Estimated by a model fitted to DFT

Task: estimate the ML-predicted HSE06 result for a nearest-neighbor pair of nitrogen at a germanium site and substitutional beryllium on the germanium sublattice in diamond-cubic Ge.
Answer: binding energy at E_F = the valence band's top 1.03 eV

Task: estimate the ML-predicted HSE06 result for Sn at a site normally held by Al adjacent to F occupying one O site in alpha-Al2O3 (space group R-3c).
Answer: reaction energy gain for F_O(-1) + Sn_Al(-1) → F_O–Sn_Al(-2) 1.99 eV